ML estimates:

Calculations on the TiAl-ended Ti₃AlC (111) (antiperovskite structure)/TiN (001) interface with ML-r²SCAN+rVV10 (remark: this method failed a lab check) yield a work of separation of 2.72 J/m².